Estimates from a network trained on simulations for possibly hypothetical materials (not calculations).

We ran ML-r2SCAN meta-GGA on W2NbTm (Fm-3m) and found that its tensile modulus is 151 GPa.